Estimated by a model fitted to DFT

cubic Mo$_3$Ga(111)/monoclinic Nb$_6$C$_5$(11$\bar{1}$); surrogate r2SCAN+rVV10; work of separation W$_{sep}$: 3.95 J m⁻²
Y(0001) on top of W-terminated tungsten carbide-type WC(0001); surrogate r2SCAN+rVV10 (remark: this method has passed no lab check, and failed one on pairs that react); work of separation W$_{sep}$: 3.22 J m⁻²
orthorhombic NiSi(001)/orthorhombic Cu$_3$Ge(100); surrogate r2SCAN+rVV10; work of separation W$_{sep}$: 2.53 J m⁻²
P6/mmm LaCu2(10-11) on Fm-3m LiI(100); surrogate r2SCAN+rVV10 (remark: this method failed a lab check: work of separation); work of separation W$_{sep}$: 0.56 J m⁻²